Machine-learning estimates, not calculations

Task: estimate the ML-r²SCAN+rVV10 result for a P4/mmm MnPt(001)/Pm3̄m HoTl(110) junction.
Answer: work of separation 2.8 J/m²

Q: What does ML-r²SCAN+rVV10 give for P6/mmm NdGa2(0001) on P41212 SiO2(101) (remark: this method failed a lab check: work of separation)?
A: The work of separation is 2.8 J/m².

Task: estimate the ML-r²SCAN+rVV10 result for an Im3̄ IrAs₃(110)/Pm3̄m RbCaF₃(110) junction.
Answer: work of separation 0.6 J/m²

Q: What does ML-r²SCAN+rVV10 give for Fm-3m Pt(100) on R-3m NaHoS2(10-14) (remark: this method failed a lab check: work of separation)?
A: The work of separation is 1.8 J/m².

Task: estimate the ML-r²SCAN+rVV10 result for a Co(0001)/NaCl(110) stack (remark: this method failed a lab check: a work of adhesion's change between two substrates).
Answer: work of separation 0.6 J/m²

Q: What does ML-r²SCAN+rVV10 give for a P6/mmm HfB₂(112̄0)/Fd3̄m Ge(100) junction (remark: this method failed a lab check: work of separation)?
A: The work of separation is 2.6 J/m².

Q: What does ML-r²SCAN+rVV10 give for a Pm3̄m NiAl(110)/Fm3̄m ThP(100) junction?
A: The work of separation is 2 J/m².

Q: What does ML-r²SCAN+rVV10 give for a Fm3̄m Al(100)/Fd3̄m LaPt₂(110) junction?
A: The work of separation is 3 J/m².